Surrogate-model predictions

{"compound": "film of CuCl(110) on CaGe2O5(10-1)", "method": "estimated r2SCAN+rVV10", "work of interfacial separation [J/m²]": 0.77}
{"compound": "film of Pb(110) on ScNbO4(010)", "method": "estimated r2SCAN+rVV10", "remark": "this method failed a lab check: work of separation", "work of interfacial separation [J/m²]": 0.41}
{"compound": "film of NiTe2(0001) on Au(111)", "method": "estimated r2SCAN+rVV10", "work of interfacial separation [J/m²]": 1.16}
{"compound": "P21/m Pt6Si5(001) on Pm-3m TmIn3(110)", "method": "estimated r2SCAN+rVV10", "work of interfacial separation [J/m²]": 2.69}
{"compound": "P6222 NbGe2(10-10) on C2/m TaAs2(20-1)", "method": "estimated r2SCAN+rVV10", "work of interfacial separation [J/m²]": 2.23}
{"compound": "P-3m1 PtSe2(0001) on R-3m As(0001)", "method": "estimated r2SCAN+rVV10", "work of interfacial separation [J/m²]": 0.46}
{"compound": "I-42d MgGeAs2(001) on R-3m CuAlO2(01-12)", "method": "estimated r2SCAN+rVV10", "work of interfacial separation [J/m²]": 1}
{"compound": "film of Sr3SnO(100) on FeNi3(110)", "method": "estimated r2SCAN+rVV10", "work of interfacial separation [J/m²]": 2.28}
{"compound": "film of MgPd(111) on Ni3C(01-12)", "method": "estimated r2SCAN+rVV10", "work of interfacial separation [J/m²]": 3.14}
{"compound": "film of NbPd3(112) on IrGe(001)", "method": "estimated r2SCAN+rVV10", "work of interfacial separation [J/m²]": 3.43}
{"compound": "Tl(0001) on MoN(0001) (δ-MoN structure)", "method": "estimated r2SCAN+rVV10", "remark": "this method has passed no lab check, and failed one on pairs that react", "work of separation (WoS) [J/m²]": 1.34}
{"compound": "film of IrO2(100) on NaRhO2(10-14)", "method": "estimated r2SCAN+rVV10", "remark": "this method failed a lab check: work of separation", "work of interfacial separation [J/m²]": 1.86}